crystal	symmetry	functional	cohesive energy [eV per atom]
trigonal Y$_2$GeP$_2$	P3m1	ML-r²SCAN	5.09
monoclinic SmTa$_{26}$C$_{27}$	Cm	ML-r²SCAN	7.95
orthorhombic YLu$_2$H$_3$Br$_3$Cl$_3$	Cmcm	ML-r2SCAN+rVV10	4.29
monoclinic ZnFe$_2$Si$_2$Pd$_4$Rh$_6$	C2/m	ML-r²SCAN	5.00
CdNiSn2As4	I-4m2	ML-r2SCAN+rVV10	3.27
orthorhombic Ti$_2$N$_2$Te	Immm	ML-r²SCAN	5.60
cubic CoSi$_3$Os	P2$_1$3	ML-r2SCAN+rVV10	5.88
C5H14N2O7Se2V	P21	ML-r2SCAN+rVV10	4.23
monoclinic CaPdBi$_2$	C2/m	ML-r2SCAN+rVV10	3.51
trigonal SrYSi$_4$	P$\bar{3}$m1	ML-r²SCAN	4.57
cubic Tm$_4$NaLu$_3$O$_{12}$	Im$\bar{3}$m	ML-r²SCAN	6.72
trigonal Ti$_2$VCu$_3$	P$\bar{3}$m1	ML-r²SCAN	4.34
BaIn4Si3Te13	C2/c	ML-r²SCAN	3.06
tetragonal Al$_2$CS	I$\bar{4}$2d	ML-r²SCAN	5.10
Co2Ge2O7	Fd-3m	ML-r²SCAN	4.80
tetragonal TaMnRh$_6$	P4/mmm	ML-r²SCAN	5.91